{"formula": "crystalline NbC electrode on HfSiO₄, interfacial oxygen 7 nm⁻²", "xc": "ML-r2SCAN", "remark": "a learned potential made the glass", "W_sep (unrelaxed) [J m⁻²]": 1.5}